Surrogate-model predictions

- 4H-SiC in P63mc, P on Si's site next to interstitial Cr: ML-predicted HSE06 association energy for P_Si(+1) + Cr_i(0) → P_Si–Cr_i(+1) 0.42 eV